# Learned estimates of DFT results for real and hypothetical materials

formula, space group, functional, lowest plasma frequency [eV]
TaV5Mo4, "P4/mmm, No. 123", ML-r2SCAN, 5.20
GdIrSn, "P-62m, No. 189", ML-r2SCAN, 2.41
LuCoSi, "C2/m, No. 12", ML-r2SCAN, 2.04
Pd4Pt4Mn, "I4/mmm, No. 139", ML-r2SCAN, 5.36
Ho6Ni2Ga, "Immm, No. 71", ML-r2SCAN, 1.61
Sn5P3, "Cmmm, No. 65", ML-r2SCAN+rVV10, 5.93
Sc5Pd4Pt2Au, R3m, ML-r2SCAN, 3.81
LaNiPtZn, "R3m, No. 160", ML-r2SCAN, 3.05
AlCuZn2, "P-31m, No. 162", ML-r2SCAN, 6.43
BaAlGe, "P-6m2, No. 187", ML-r2SCAN, 2.45
Mn2Ni4AlSn, "R-3m, No. 166", ML-r2SCAN, 5.56
Pd6ZnSb, P4/mmm, ML-r2SCAN, 3.66
La12Al4NiRh, "Imm2, No. 44", ML-r2SCAN, 1.38
Ti6AlZn5Fe2, "Immm, No. 71", ML-r2SCAN, 1.39
La4Fe6Cu7Pd7, "P-1, No. 2", ML-r2SCAN, 2.09
Nb7V5, "Cmmm, No. 65", ML-r2SCAN, 3.30
HfMg8Zr7In8Cu8, "P-6m2, No. 187", ML-r2SCAN, 1.71
Fe9Ga7, "Cmmm, No. 65", ML-r2SCAN, 3.70
Ag7MgCl12, R-3, ML-r2SCAN, 0.84
La3Hf2Mg3Pt5, "P2/c, No. 13", ML-r2SCAN, 2.02
SbZn4Ir, C2/m, ML-r2SCAN, 3.26
Y4Hf5Fe20As4Rh2, "Pm, No. 6", ML-r2SCAN, 1.38
ScLa2Ni, "R3m, No. 160", ML-r2SCAN, 2.37
Mg5TiIn2, "P4/mmm, No. 123", ML-r2SCAN, 2.92